Estimates from a network trained on simulations

formula, symmetry, method, remark, result
glassy 48WO₃–24In₂O₃–9.3Ga₂O₃–18.7ZnO (mol%), -, ML-r2SCAN+rVV10, a learned potential made the glass, E_form -2.02 eV per atom
Nb₅HgAs₈, #187, ML-r²SCAN, -, modulus of rigidity 28.4 GPa